Neural-network predictions for possibly hypothetical materials

According to ML-r²SCAN+U, monoclinic Cd4Ga2O9 [No. 15] (remark: without LO-TO splitting) has a maximum zone-center phonon frequency (no LO-TO splitting) of 881 cm⁻¹.
At the ML-r²SCAN+U level, Co(VO)2(AsO4)2·4H2O [P-1] (remark: without LO-TO splitting) shows a maximum zone-center phonon frequency (no LO-TO splitting) of 3717 cm⁻¹.